TaSrSbO6 [P-31c] / ML-r2SCAN / phonon contribution to the static permittivity: 9
YKP2S7 [C2] / ML-r²SCAN and HSE06 / phonon contribution to the static permittivity: 4.5